Machine-learning estimates, not calculations

compound, theory, remark, work of separation [J/m²]
TiN(001) on CeO2(110) (fluorite structure), surrogate r2SCAN+rVV10, this method failed a lab check: a work of adhesion's change between two substrates, 1.99
P63/mmc Ru(10-10) on Pm-3m PrMg(100), surrogate r2SCAN+rVV10, -, 3.86